Estimates, from a fitted model

# ML-estimated shear modulus [GPa]; ML-estimated bulk modulus [GPa]; ML-estimated volume per atom [Å³]; ML-estimated formation enthalpy [eV/atom]
HfTiV | 33.0, 106, 18.1, -0.04
S<sub>0.2</sub>Mo<sub>0.8</sub>O<sub>0.98</sub> | 78, 178, 11.8, -1.7
LiAsGa<sub>14</sub> | 27.2, 56, 19.2, -0.13
Au<sub>4</sub>Gd<sub>2</sub>Al<sub>3</sub>Si<sub>3</sub> | 52, 111, 18.6, -0.61
Ho2SrAl2O7 (I4/mmm) | 111, 181, 11.2, -3.7
Zr0.2Ti0.8 | 38.2, 98, 18.7, -0.04
Mg0.3Fe0.7O | 68, 154, 9.9, -2.0
MnInCu3SnPt | 41.3, 111, 15.7, -0.21
ScMo<sub>2</sub> | 57, 172, 18.0, -0.06
Ta<sub>4</sub>RuC<sub>3</sub> | 155, 297, 12.3, -0.59
Mn0.9988Sr0.0012ErO3 | 73, 174, 11.7, -3.0
Re<sub>3</sub>Ge<sub>2</sub> | 95, 238, 15.0, -0.01
CaGd<sub>2</sub>Al<sub>2</sub>O<sub>7</sub> | 109, 179, 11.1, -3.6
Ta<sub>0.95</sub>Ti<sub>0.05</sub>Ge<sub>0.99</sub> | 90, 181, 16.6, -0.36
Ti<sub>2</sub>BS | 110, 164, 13.1, -1.2
NaEu<sub>2</sub>H<sub>3</sub>O | 26.5, 39.6, 15.1, -1.3